Estimated by a model fitted to DFT

AuZn(110) on a Pd₃Te₂(010) substrate
functional: ML-predicted r2SCAN+rVV10
work per unit area to separate the interface into two free surfaces: 1.91 J m⁻²

PmPo(100) on a BaZrO₃(100) substrate
functional: ML-predicted r2SCAN+rVV10
remark: this method failed a lab check: work of separation
work per unit area to separate the interface into two free surfaces: 0.9 J m⁻²

Ca₃WO₆(001) on a Na₃OCl(100) substrate
functional: ML-predicted r2SCAN+rVV10
work per unit area to separate the interface into two free surfaces: 1.15 J m⁻²

Ti₉Se₂(010) on a TiRe(110) substrate
functional: ML-predicted r2SCAN+rVV10
work per unit area to separate the interface into two free surfaces: 3.52 J m⁻²

Ag₂F(011̄1) on a P₂O₅(100) substrate
functional: ML-predicted r2SCAN+rVV10
remark: this method failed a lab check: work of separation
work per unit area to separate the interface into two free surfaces: 0.27 J m⁻²

bcc W(100) on a BiOBr(001) substrate
functional: ML-predicted r2SCAN+rVV10
remark: this method failed a lab check: work of separation
work per unit area to separate the interface into two free surfaces: 0.78 J m⁻²

YPt₃(100) on a Nb₃Pt(100) substrate
functional: ML-predicted r2SCAN+rVV10
work per unit area to separate the interface into two free surfaces: 5.31 J m⁻²

Fe(100) on an In(101) substrate
functional: ML-predicted r2SCAN+rVV10
work per unit area to separate the interface into two free surfaces: 2.68 J m⁻²

NbB₂(112̄0) on a SnO(001) substrate
functional: ML-predicted r2SCAN+rVV10
remark: this method failed a lab check: work of separation
work per unit area to separate the interface into two free surfaces: 1.02 J m⁻²

La(111) on MoB2(10−14) (rhombohedral MoB2 structure)
functional: ML-predicted r2SCAN+rVV10
remark: this method has passed no lab check, and failed one on pairs that react
reversible work per unit area to separate the interface into two free surfaces: 3.19 J m⁻²

AlGaAs₂(001) [zincblende (100)] on a ZnCN₂(100) substrate
functional: ML-predicted r2SCAN+rVV10
work per unit area to separate the interface into two free surfaces: 0.56 J m⁻²

FeNi(101) on a BaS(100) substrate
functional: ML-predicted r2SCAN+rVV10
remark: this method failed a lab check: work of separation
work per unit area to separate the interface into two free surfaces: 1.09 J m⁻²

NiSi(001) on a ZnPdF₆(011̄2) substrate
functional: ML-predicted r2SCAN+rVV10
remark: this method failed a lab check: work of separation
work per unit area to separate the interface into two free surfaces: 3.66 J m⁻²

Pm-3m NiAl(110) on Pnma CaZrO3(100)
functional: ML-predicted r2SCAN+rVV10
remark: this method failed a lab check: work of separation
work per unit area to separate the interface into two free surfaces: 1.39 J m⁻²

P63mc Ru7B3(10-10) on P63/mmc Zr2InN(0001)
functional: ML-predicted r2SCAN+rVV10
work per unit area to separate the interface into two free surfaces: 5.38 J m⁻²

MgO₂H₂(0001) on a SiS₂(100) substrate
functional: ML-predicted r2SCAN+rVV10
work per unit area to separate the interface into two free surfaces: 0.14 J m⁻²

TiAl₃(001) on a ScRh₃(100) substrate
functional: ML-predicted r2SCAN+rVV10
work per unit area to separate the interface into two free surfaces: 6.43 J m⁻²

Hf₃Te₂(001) on a NdCd(100) substrate
functional: ML-predicted r2SCAN+rVV10
work per unit area to separate the interface into two free surfaces: 1.79 J m⁻²

ZrTe₂(0001) on a Ti(0001) substrate
functional: ML-predicted r2SCAN+rVV10
work per unit area to separate the interface into two free surfaces: 1.95 J m⁻²

IrSi(011) on a tetragonal BaTiO₃(110) substrate
functional: ML-predicted r2SCAN+rVV10
remark: this method failed a lab check: work of separation
work per unit area to separate the interface into two free surfaces: 1.62 J m⁻²

HoHg(110) on an Ag(100) substrate
functional: ML-predicted r2SCAN+rVV10
work per unit area to separate the interface into two free surfaces: 2.06 J m⁻²

HfMo₂(100) on a Ta₂GaC(0001) substrate
functional: ML-predicted r2SCAN+rVV10
work per unit area to separate the interface into two free surfaces: 4.93 J m⁻²

HoHg(100) on a ZrB₁₂(100) substrate
functional: ML-predicted r2SCAN+rVV10
work per unit area to separate the interface into two free surfaces: 3.86 J m⁻²

Cu₂ZnSnS₄(100) on a CaGeN₂(001) substrate
functional: ML-predicted r2SCAN+rVV10
work per unit area to separate the interface into two free surfaces: 1.51 J m⁻²